Machine-learning estimates, not calculations

| compound | method | remark | work of separation [J/m²] |
|---|---|---|---|
| CoB(110)/CsPbCl₃(100) junction | surrogate r²SCAN+rVV10 | this method failed a lab check: work of separation | 1.03 |
| Nb₂O₅(100)/GeS(100) junction | surrogate r²SCAN+rVV10 | - | 0.37 |
| t-ZrO₂(100)/BeS(100) junction | surrogate r²SCAN+rVV10 | - | 1.51 |
| Ti₆O(0001)/Ti₃O(0001) junction | surrogate r²SCAN+rVV10 | - | 4.7 |
| Fe(110)/NbB(010) (CrB structure) interface | surrogate r²SCAN+rVV10 | this method has passed no lab check, and failed one on pairs that react | 4.4 |
| PrMg(110)/YPd₃(100) junction | surrogate r²SCAN+rVV10 | - | 3.27 |
| Fm-3m PtIn2(110) on Pmc21 ScAlN2(100) [wurtzite (11-20)] | surrogate r²SCAN+rVV10 | this method failed a lab check: work of separation | 1.15 |
| NiSi(001)/HfC(100) junction | surrogate r²SCAN+rVV10 | - | 3.11 |
| Sr(001) on SnO2(100) (rutile structure) | surrogate r²SCAN+rVV10 | this method failed a lab check: a work of adhesion's change between two substrates | 2.29 |
| Imm2 Cu2GeTe3(101) on P63mc Ru7B3(0001) | surrogate r²SCAN+rVV10 | - | 3.11 |
| P6/mmm BaAg5(11-21) on Pnma Ir2Si(010) | surrogate r²SCAN+rVV10 | - | 2.44 |
| Ni₃Si(111)/NdBO₃(100) junction | surrogate r²SCAN+rVV10 | this method failed a lab check: work of separation | 1.38 |
| Pt₂Si(101)/HfRu(111) junction | surrogate r²SCAN+rVV10 | - | 3.91 |
| Mo₃Ga(100)/CdBr₂(0001) junction | surrogate r²SCAN+rVV10 | this method failed a lab check: work of separation | 0.59 |
| Cu₃Al(021)/CuAu(110) junction | surrogate r²SCAN+rVV10 | - | 2.89 |
| WC(101̄1)/YCuS₂(001) junction | surrogate r²SCAN+rVV10 | this method failed a lab check: work of separation | 1.43 |
| LiZn(110)/CdGeAs₂(101) junction | surrogate r²SCAN+rVV10 | this method failed a lab check: work of separation | 1.29 |
| Th(111)/FeAs₂(001) junction | surrogate r²SCAN+rVV10 | this method failed a lab check: work of separation | 3.33 |
| Sb(0001)/NdSF(001) junction | surrogate r²SCAN+rVV10 | this method failed a lab check: work of separation | 0.32 |
| HfB₂(112̄0)/YZn(100) junction | surrogate r²SCAN+rVV10 | - | 3.66 |
| Mg(101̄0)/SrO(100) junction | surrogate r²SCAN+rVV10 | this method failed a lab check: work of separation | 0.64 |
| LaRu₂(100)/Ca₂GeO₄(010) junction | surrogate r²SCAN+rVV10 | this method failed a lab check: work of separation | 1.54 |
| hexagonal NbN(101̄1)/NdB₆(111) junction | surrogate r²SCAN+rVV10 | - | 2.7 |
| CaAg(010)/CoGa(110) junction | surrogate r²SCAN+rVV10 | - | 1.95 |